Compound  Space group  Theory  F_vib(1000 K) [meV/atom]
monoclinic C5H4CoVO3W  P21/c  ML-r2SCAN+rVV10  -62